Learned estimates of DFT results.

Calculations on a-Ti<sub>0.56</sub>Si<sub>0.28</sub>Al<sub>0.16</sub>O<sub>1.92</sub> with ML-r2SCAN (remark: a learned potential made the glass) yield a formation energy of -2.96 eV/atom. With an ML model of a learned potential, we obtain for amorphous Ge31Te57S12 a density (d) of 4.94 g/cm³. With ML-HSE06 + SOC, we obtain for the GaSb/Al<sub>0.875</sub>Ga<sub>0.125</sub>P<sub>0.6875</sub>Sb<sub>0.3125</sub> interface, coherently strained to (001)-oriented GaAs (remark: this method failed a lab check) a valence band offset (GaSb relative to Al<sub>0.875</sub>Ga<sub>0.125</sub>P<sub>0.6875</sub>Sb<sub>0.3125</sub>) of 1.27 eV. Calculations on the TaRu(110) [P4/mmm]/LaAlO<sub>3</sub>(110) [Pm-3m] interface with ML-r2SCAN+rVV10 with HSE06 band edges (remark: this method failed a lab check) yield an n-type barrier height of 0.68 eV.